{"compound": "CrB on AlSb(001)", "method": "ML-r²SCAN", "interfacial energy [J m⁻²]": 1.90}
{"compound": "Lu₅Si₃/GaN(0001) interface", "method": "ML-r²SCAN", "interfacial energy [J m⁻²]": -0.45}